Approximate values from a learned model for materials that may not exist

With ML-r²SCAN+rVV10, we obtain for monoclinic Al2 Cu2 Se9 Sn3 Tl2 (space group P2, No. 3) a Young's modulus E of 37.7 GPa.
With ML-r2SCAN, we obtain for rhombohedral Ca1 O5 Sr1 Y2 (space group R-3m, No. 166) a hole effective mass in the ab plane of 1.96 m₀.